Estimates for ideal, clean interfaces

| Compound | Method | Remark | Work of separation [J/m²] |
|---|---|---|---|
| Ni<sub>3</sub>Ge(110) on Li(111) | ML-estimated r2SCAN+rVV10 | - | 2.75 |
| Be(0001) on LaCuO<sub>2</sub>(01-12) | ML-estimated r2SCAN+rVV10 | this method failed a lab check: work of separation | 1.61 |